Estimates for ideal, clean interfaces

| Formula | Functional | Remark | Work of interfacial separation [J/m^2] |
|---|---|---|---|
| trigonal Rb₂PtC₂(112̄0) with a trigonal Ti₆O(101̄0) overlayer | ML-estimated r2SCAN+rVV10 | this method failed a lab check: work of separation | 1.72 |
| monoclinic Li₃TaO₄(001) with a face-centered cubic Au(100) overlayer | ML-estimated r2SCAN+rVV10 | this method failed a lab check: work of separation | 0.8 |